# Surrogate-model predictions for real and hypothetical materials

Formula	Space group	Functional	Remark	Result
C5H5NS	#14	ML-r2SCAN+rVV10	-	shear elastic modulus 5.4 GPa
1L-PtTe2 supported on AuAl2(111)	-	ML-r2SCAN+rVV10 with HSE06 band edges	this method failed a lab check	electron injection barrier 0.79 eV